A fitted model's guesses

Mg3RuCa3 [C2/m, #12], (10-1) surface plane; an ML model of the study of adsorption in HSE06+D4 (starting from r²SCAN's structures); S adsorption energy (HSE06+D4) -3.1 eV
C16H16O5 [P21, #4], (001) surface plane; an ML model of the study of adsorption in HSE06+D4 (starting from r²SCAN's structures); ΔE_ads(OH) at the HSE06-D4 level 1.5 eV
La7Te10 [Cc, #9], (100) surface plane; an ML model of the study of adsorption in HSE06 (starting from r²SCAN's structures); HSE06 adsorption energy of OH -2.0 eV
Al3Zr2 [C2/m, #12], (001) surface plane; an ML model of the study of adsorption in HSE06 (starting from r²SCAN's structures); hybrid-DFT (HSE06) adsorption energy for *H -0.4 eV
AlPd2Er2 [Immm, #71], (001) surface plane; ML-RPBE; E_ads(N) from RPBE -1.1 eV
Ga2CoY8 [C2/m, #12], (201) surface plane; ML-RPBE; E_ads(C) from RPBE 1.1 eV
Al2Pt3Sr [Pnma, #62], (100) surface plane; ML-BEEF-vdW, on RPBE's structures; CO adsorption energy (BEEF-vdW) -1.2 eV
NbCoAu [Cmcm], (100) surface; ML-DFT-r2SCAN; F adsorption energy (r2SCAN) -1.6 eV
LaPd5Ir [P4/mmm], (001) surface; ML-RPBE; E_ads(O) from RPBE 0.3 eV
La6Y7Ni3Ge6Rh6 [P4, #75], (100) surface plane; an ML model of the study of adsorption in HSE06 (starting from r²SCAN+U's structures); HSE06 adsorption energy of CO -2.6 eV
PdGa [Pm-3m], (210) surface; ML-RPBE; adsorption energy of OH calculated with the RPBE functional 0.0 eV
Cu2RhSn [Pmn21], (010) surface; an ML model of the study of adsorption in HSE06 (starting from r²SCAN+rVV10's structures); hybrid-DFT (HSE06) adsorption energy for *S -1.1 eV
Cu3Fe8Y3P26 [Cmmm, #65], (120) surface plane; ML-RPBE; adsorption energy of CO calculated with the RPBE functional -1.4 eV
GaRuCoGe [F-43m, #216], (110) surface plane; ML-RPBE; E_ads(H) from RPBE -0.2 eV
BiAgCuAlTe4 [R-3c, #167], (10-11) surface plane; an ML model of the study of adsorption in HSE06+D4 (starting from r²SCAN's structures); ΔE_ads(CO) at the HSE06-D4 level -0.7 eV
PdCuTe4 [P2/m, #10], (11-1) surface plane; an ML model of the study of adsorption in HSE06 (starting from r²SCAN's structures); hybrid-DFT (HSE06) adsorption energy for *S 0.5 eV
IrBaCuS4 [Imma, #74], (101) surface plane; ML-DFT-r2SCAN; ΔE_H2O* (r2SCAN) -0.9 eV
Ti6ZrGa5 [P2/m], (001) surface; an ML model of the study of adsorption in HSE06 (starting from r²SCAN's structures); hybrid-DFT (HSE06) adsorption energy for *Cl -2.2 eV
FeLa3O [Pm-3m, #221], (111) surface plane; an ML model of the study of adsorption in HSE06 (starting from r²SCAN's structures); hybrid-DFT (HSE06) adsorption energy for *S -3.5 eV
Hg5P2 [C2/c, #15], (110) surface plane; ML-RPBE; E_ads(N) from RPBE 1.5 eV
Pt3TiGe [P4/nmm, #129], (201) surface plane; ML-RPBE; E_ads(H) from RPBE -0.3 eV
UCsI6 [C2, #5], (26-1) surface plane; ML-RPBE; E_ads(Cl) from RPBE 0.3 eV
Cu4Y3P4 [Immm, #71], (130) surface plane; ML-DFT-r2SCAN; H adsorption energy (r2SCAN) -0.4 eV
AgBi2 [C2/m], (100) surface; ML-RPBE; E_ads(C) from RPBE 4.6 eV
Hf3Sc5 [Pmm2, #25], (001) surface plane; an ML model of the study of adsorption in HSE06+D4 (starting from r²SCAN+rVV10's structures); O adsorption energy (HSE06+D4) -3.8 eV
InAu2Sb [P-6m2, #187], (10-10) surface plane; ML-RPBE; E_ads(N) from RPBE 2.0 eV
Cs2CdAg5F11 [C2/m], (11-2) surface; an ML model of the study of adsorption in HSE06 (starting from r²SCAN's structures); hybrid-DFT (HSE06) adsorption energy for *H -1.4 eV
Tm3DyO6 [R3, #146], (11-20) surface plane; an ML model of the study of adsorption in HSE06 (starting from r²SCAN's structures); HSE06 adsorption energy of H2O -1.2 eV
CaSn4Te5 [I4mm], (001) surface; ML-RPBE; E_ads(H) from RPBE 1.1 eV
Ti2Ba3O7 [I4/mmm, #139], (001) surface plane; ML-RPBE; E_ads(H) from RPBE 0.5 eV
SnFeLi2Se4 [Pmn21, #31], (010) surface plane; ML-RPBE; adsorption energy of CO calculated with the RPBE functional -0.3 eV
CaAgNi [Cmcm], (130) surface; ML-RPBE; E_ads(H) from RPBE -0.5 eV